| crystal | symmetry | system | method | remark | result |
|---|---|---|---|---|---|
| PdBi2–Si(111) interface | - | - | ML-r²SCAN | - | specific interface energy γi 0.41 J/m^2 |
| Sr2ZnSi2O7 (strontium zinc silicate) | C2/c | (001) surface, from the bulk band edges | ML-r²SCAN | - | E_vac − E_VBM 6.58 eV |
| Al2GeLa2S8 | Cmc2_1 | - | ML-r2SCAN, quasi-harmonic to first order | - | mean linear thermal expansion coefficient at 300 K from r2SCAN 9.8 ×10⁻⁶ K⁻¹ |
| (0001)-oriented MgNPS2 surface | R-3 | - | ML-r²SCAN | - | surface energy γ 0.06 J/m^2 |
| Si0.3125Ge0.6875/Ge0.9375Sn0.0625 heterojunction grown on Si0.75Ge0.25(001) | - | - | ML-HSE06 with spin–orbit coupling | this method failed a lab check | ΔEv (Si0.3125Ge0.6875 relative to Ge0.9375Sn0.0625) -0.47 eV |
| TiAuGa | F-43m | - | ML-HSE | - | estimated electronic band gap 1.02 eV |
| chromium in platinum at 800 K | - | - | ML-r²SCAN | - | Gibbs energy of GB segregation 0.08 eV |
| Mn4ZnCdFe2Te4Se4 | C2/c | - | ML-r2SCAN+rVV10 | - | G 14.0 GPa |
| lanthanum aluminum gallium oxide glass (Al/(La+Al+Ga) = 0.26, Ga/(La+Al+Ga) = 0.14) | - | - | an ML model of a learned potential | - | ρ 5.22 g/cm3 |
| CuPd(110)/KCl(001) interface | - | - | ML-r2SCAN+rVV10 with HSE06 band edges | - | n-type SBH 2.90 eV |
| (010)-oriented MgSr3Zn7 surface | Cmcm | - | ML-r²SCAN | - | surface energy γ 0.62 J/m^2 |
| Au2BiRb4Sb | Amm2 | - | ML-r2SCAN+rVV10 | - | average electron effective mass 0.36 m0 |
| (213)-oriented GaMg7Rh4 surface | I4mm | - | ML-r²SCAN | - | vacuum work function 3.74 eV |
| β-Al1.25Ga0.75O3/β-Al1.5In0.5O3 heterojunction grown on β-Ga2O3(001) | - | - | an ML model of a dielectric-dependent hybrid with spin–orbit coupling | this method failed a lab check | ΔEc (β-Al1.5In0.5O3 relative to β-Al1.25Ga0.75O3) -0.28 eV |
| La3O6Y | Ia-3 | point defect Zr_La | ML-r2SCAN with HSE06 band edges | further charges may be stable | (0/−1) charge transition level above the VBM 4.51 eV |
| Ga4NbZr | F-43m | - | ML-r²SCAN | - | estimated electronic band gap 0.00 eV |
| amorphous Nb0.7Ga0.3O2.2 on top of GaN | - | - | ML-r2SCAN with hybrid band edges | a learned potential made the glass; this method failed a lab check | ΔEc (Nb0.7Ga0.3O2.2 minus GaN) 1.03 eV |
| (103)-oriented As2OY4 surface | I4/mmm | - | ML-r2SCAN+rVV10 | - | vacuum work function 2.96 eV |
| Mg2MoO5 | C2/m | - | ML-r²SCAN | - | G 29.4 GPa |
| tetragonal BaS3(100)/hexagonal BaAgSb(10-10) | - | - | ML-r2SCAN+rVV10 | this method failed a lab check | work of interfacial separation 0.70 J/m^2 |
| Ba5Co4Se21Y8 | I4/m | - | ML-r2SCAN+U | - | estimated electronic band gap 1.15 eV |
| P4/nmm SmSF(001) on P212121 ZnO2H2(001) | - | - | ML-r2SCAN+rVV10 | this method failed a lab check | work of interfacial separation 1.20 J/m^2 |
| 2L-NiPTe3 | - | - | ML-r2SCAN+rVV10 | this method failed a lab check | interlayer separation energy 0.317 J/m^2 |
| tetragonal K2UO4(001) covered by tetragonal VNi3(001) | - | - | ML-r2SCAN+rVV10 with HSE06 band edges | this method failed a lab check | n-type SBH 0.47 eV |